Machine-learning estimates, not calculations

{"formula": "4H-SiC", "sg": "P63mc", "case": "complex formed by a fluorine atom occupying a carbon lattice site and a sulfur atom occupying a carbon lattice site (F_C–S_C)", "xc": "ML-estimated HSE", "remark": "shallow levels aren't counted", "(+3/+2) triple donor level above the valence band [eV]": 1.85}
{"formula": "monoclinic HfO2", "sg": "P21/c", "case": "Y on Hf's site next to interstitial Fe", "xc": "estimated HSE", "remark": "shallow levels aren't counted", "(+1/0) donor level above the valence band [eV]": 2.59}